# Learned estimates of DFT results

compound & symmetry & method & result \\
\hline
hexagonal Th$_{12}$Ge$_4$CN & No. 182 & ML-DFT (r2SCAN) & intraband plasma frequency 2.3 eV \\
full-Heusler Pd$_2$LiSi & - & ML-DFT (r2SCAN) & intraband plasma frequency 7.5 eV \\
monoclinic Bi$_2$Ta$_8$Se & No. 12 & ML-DFT (r2SCAN) & intraband plasma frequency 2.4 eV \\
orthorhombic Ga$_2$Sc$_2$HfB$_3$Se & No. 63 & ML-DFT (r2SCAN) & intraband plasma frequency 3.5 eV \\
rhombohedral Bi$_9$In$_{20}$Cs$_3$As$_6$Cl$_2$ & No. 167 & ML-r2SCAN+rVV10 & intraband plasma frequency 0.8 eV \\
Sr2CaCu9SnPd5 & P2 & ML-DFT (r2SCAN) & intraband plasma frequency 3.9 eV \\
Pr2Zn8IrRh3 & P21/m & ML-DFT (r2SCAN) & intraband plasma frequency 3.3 eV \\
monoclinic Zn$_3$Rh$_2$Pt$_2$ & No. 12 & ML-DFT (r2SCAN) & intraband plasma frequency 4.1 eV \\
orthorhombic Ni$_3$Co$_2$Sc & No. 51 & ML-DFT (r2SCAN) & intraband plasma frequency 3.8 eV \\
CaCo2B6 & Immm & ML-DFT (r2SCAN) & intraband plasma frequency 2.4 eV \\
orthorhombic Sn$_2$Ga$_2$Co$_3$ & No. 71 & ML-DFT (r2SCAN) & intraband plasma frequency 3.7 eV \\
cubic GaCu$_3$Mg$_2$ & No. 213 & ML-DFT (r2SCAN) & intraband plasma frequency 4.5 eV \\
B$_4$TiY & #47 & ML-DFT (r2SCAN) & plasma energy ħω_p (r2SCAN) 4.3 eV \\
orthorhombic Sn$_2$PbZr$_2$Y$_3$ & No. 63 & ML-DFT (r2SCAN) & intraband plasma frequency 2.0 eV \\
tetragonal GaNi$_9$Nb$_2$ & No. 123 & ML-DFT (r2SCAN) & intraband plasma frequency 2.3 eV \\
cubic IrPtHfLa & No. 216 & ML-DFT (r2SCAN) & intraband plasma frequency 5.5 eV \\
rhombohedral Sn$_2$Ag$_2$La$_2$Ba & No. 166 & ML-DFT (r2SCAN) & intraband plasma frequency 1.4 eV \\
tetragonal Rh$_2$GdSi$_2$ & No. 139 & ML-DFT (r2SCAN) & intraband plasma frequency 3.9 eV \\
rhombohedral Hf$_3$KO$_2$N$_2$ & No. 166 & ML-DFT (r2SCAN) & intraband plasma frequency 4.5 eV \\
orthorhombic RuWB & No. 62 & ML-DFT (r2SCAN) & intraband plasma frequency 3.9 eV \\
Sr2PdGa & Amm2 & ML-r2SCAN+rVV10 & intraband plasma frequency 3.6 eV \\
Mn2Zn3Sb4 & R3m & ML-r2SCAN+rVV10 & intraband plasma frequency 3.4 eV \\
monoclinic Zn$_5$Pt$_4$Ir & No. 10 & ML-DFT (r2SCAN) & intraband plasma frequency 6.4 eV \\
monoclinic Au$_5$Ag$_3$Sr$_4$ & No. 6 & ML-DFT (r2SCAN) & intraband plasma frequency 4.0 eV \\
Sr2FeSi12Ag4Pt2 & P4/mmm & ML-DFT (r2SCAN) & intraband plasma frequency 3.7 eV \\
NiRhPt2 & Cmmm & ML-DFT (r2SCAN) & intraband plasma frequency 7.1 eV \\
hexagonal ScZr$_3$HfCa$_4$N$_4$ & No. 187 & ML-DFT (r2SCAN) & intraband plasma frequency 2.5 eV \\
orthorhombic RhNiCoV & No. 47 & ML-r2SCAN, from the Fermi surface & ⟨ħω_p⟩ 3.9 eV \\
orthorhombic Ti$_2$Zn$_4$GeAu & No. 65 & ML-DFT (r2SCAN) & intraband plasma frequency 3.6 eV \\
trigonal Ni$_{10}$Cu$_3$Co$_{28}$ZnAl$_{35}$ & No. 164 & ML-DFT (r2SCAN) & intraband plasma frequency 3.6 eV \\
La6NiRh2 & P21/c & ML-DFT (r2SCAN) & intraband plasma frequency 1.9 eV \\
orthorhombic MnNbTa$_{14}$ & No. 65 & ML-DFT (r2SCAN) & intraband plasma frequency 5.6 eV \\